Values estimated by a neural network for real and hypothetical materials (not first-principles results)

ML-r2SCAN+U run on Ga₂Tl₂Sb₂O₇ in P-3m1, no. 164 finished: conduction-band effective mass = 0.6 mₑ
ML-r²SCAN run on Ga₂NbScLi₂O₈ in P-1, no. 2 finished: static k value = 17